Estimated by a model fitted to DFT

According to ML-estimated r²SCAN+rVV10, Ti3AlC(100) (Pm-3m) deposited on Ca2ZnN2(001) (I4/mmm) (remark: this method failed a lab check: work of separation) has a work of separation of 2.04 J/m². At the ML-estimated r²SCAN+rVV10 level, BaMg2As2(0001) (P-3m1) deposited on CsPbCl3(100) (Pm-3m) shows a work of separation of 0.74 J/m². At the ML-estimated r²SCAN+rVV10 level, ZrH2(101) (I4/mmm) deposited on SrHfO3(010) (Pnma) (remark: this method failed a lab check: work of separation) shows a work of separation of 1.36 J/m². According to ML-estimated r²SCAN+rVV10, I41md NbAs(001) on Pm-3m MgAg(100) has a work of separation of 2.65 J/m². At the ML-estimated r²SCAN+rVV10 level, Im-3m Fe(111) on Fm-3m Na2O(111) (remark: this method failed a lab check: work of separation) shows a work of separation of 2.05 J/m². According to ML-estimated r²SCAN+rVV10, P6/mmm NbB2(10-11) on Pnma HfSi(110) has a work of separation of 2.75 J/m². According to ML-estimated r²SCAN+rVV10, Pm-3m MgAu(111) on C2221 BaNb2O6(021) (remark: this method failed a lab check: work of separation) has a work of separation of 0.97 J/m². At the ML-estimated r²SCAN+rVV10 level, Gd2BiO2(001) (I4/mmm) deposited on Sb2Se3(100) (Pnma) (remark: this method failed a lab check: work of separation) shows a work of separation of 2 J/m². According to ML-estimated r²SCAN+rVV10, Pd(111) on TiB(101) (FeB structure) (remark: this method has passed no lab check, and failed one on pairs that react) has a work of separation of 4.09 J/m². According to ML-estimated r²SCAN+rVV10, SrBi2O4(100) (C2/m) deposited on Ca3BiN(110) (Pm-3m) has a work of separation of 0.58 J/m². At the ML-estimated r²SCAN+rVV10 level, ZnAl2O4(110) (Fd-3m) deposited on CuBSe2(101) (I-42d) shows a work of separation of 1.17 J/m². At the ML-estimated r²SCAN+rVV10 level, RbLuO2(10-14) (R-3m) deposited on CeO2(111) (Fm-3m) shows a work of separation of 0.97 J/m². At the ML-estimated r²SCAN+rVV10 level, Fm-3m GdSb(100) on P42/mnm RuO2(100) shows a work of separation of 2.85 J/m². At the ML-estimated r²SCAN+rVV10 level, NbC(100) (Fm-3m) deposited on CaCd2As2(0001) (P-3m1) (remark: this method failed a lab check: work of separation) shows a work of separation of 0.9 J/m². According to ML-estimated r²SCAN+rVV10, Pd(111) on TiAl-ended Ti3AlN(111) (antiperovskite structure) (remark: this method has passed no lab check, and failed one on pairs that react) has a work of separation of 5.26 J/m². According to ML-estimated r²SCAN+rVV10, ZnSnF6(11-20) (R-3) deposited on Rb2Se(111) (Fm-3m) has a work of separation of 0.58 J/m². According to ML-estimated r²SCAN+rVV10, Ni3Si(110) (Pm-3m) deposited on Re(0001) (P6_3/mmc) has a work of separation of 5.17 J/m². According to ML-estimated r²SCAN+rVV10, Ti2O(10-10) (P-3m1) deposited on BaMg2Bi2(0001) (P-3m1) (remark: this method failed a lab check: work of separation) has a work of separation of 2.18 J/m². According to ML-estimated r²SCAN+rVV10, PbTiO3(110) (Pm-3m) deposited on Sb2Se3(100) (Pnma) has a work of separation of 0.52 J/m². At the ML-estimated r²SCAN+rVV10 level, HfH2(101) (I4/mmm) deposited on Nb21S8(100) (I4/m) shows a work of separation of 2.64 J/m². At the ML-estimated r²SCAN+rVV10 level, Pnma NiSi(001) on Cmcm Pd3Te2(110) shows a work of separation of 2.52 J/m². According to ML-estimated r²SCAN+rVV10, NbIr3(110) (Pm-3m) deposited on BaPdS2(110) (Cmcm) (remark: this method failed a lab check: work of separation) has a work of separation of 2.09 J/m². At the ML-estimated r²SCAN+rVV10 level, Fm-3m LiH(100) on Fm-3m Na2O(111) shows a work of separation of 0.37 J/m². According to ML-estimated r²SCAN+rVV10, TaC(100) (Fm-3m) deposited on RuTe2(100) (Pa-3) (remark: this method failed a lab check: work of separation) has a work of separation of 1.17 J/m².